ML-r²SCAN predicts that NiTe (space group No. 194) (remark: without LO-TO splitting) has a highest zone-center phonon of 192 cm-1. an ML model of a learned potential gives Al2O3-SrO-Ta2O5-SiO2 glass (molar ratio 20.5:35.6:16.4:27.4) a density of 4.57 g/cm³. ML-r²SCAN gives the (0001) surface plane of Sr2YPdO6 (space group No. 160) a work function of 3.94 eV. an ML model of a dielectric-dependent hybrid with spin–orbit coupling gives a β-Al0.75Ga1.25O3/β-Al1.5Ga0.5O3 heterostructure, (001) orientation, at the in-plane lattice constant of β-AlIn0.25Ga0.75O3 (remark: this method failed a lab check) an electron barrier from the first layer into the second of 0.65 eV. ML-r2SCAN+rVV10 with HSE06 band edges predicts that Sc2Se3 (001) on La2O2Se (01-11) has a valence offset (film less substrate) of 0.66 eV. ML-DD-RSH-CAM gives Te on Zn's site in Li2ZnGeTe4 (space group R-3) (remark: further charges may be stable) a transition level above valence band (0/-1) of 1.60 eV. ML-r2SCAN+U gives ZnMn3Y8O16 (space group No. 115) an electron effective mass of 0.52 m_e. ML-r2SCAN+U predicts that a neutral vacant O site in NaCoAsO4 (space group No. 113) (O-rich growth conditions) has a formation energy of 2.66 eV. ML-HSE gives KSm(CO3)2 (space group No. 15) an electronic permittivity of 2.62. ML-r²SCAN gives Pb2(P2O4)Br2 (space group No. 164) a static dielectric constant of 27.3. ML-r2SCAN+rVV10 gives P-3m1 Ta2C(0001) on Fm-3m TiC(100), fit 2 (remark: this method failed a lab check) a work of separation of 4.44 J/m². ML-r²SCAN predicts that the Mn–Ir exchange defect in MnIrCuGa (space group No. 216) (charge: 0) has an energy to exchange two nearby atoms of 0.43 eV.